Crystal, Symmetry, Method, Plasma frequency [eV]
LuCuIn, P-62m, ML-r2SCAN+rVV10, 4.03